Estimates from a network trained on simulations (not calculations):

compound; symmetry; theory; rigidity modulus [GPa]
orthorhombic TiB; #62; ML-r2SCAN; 197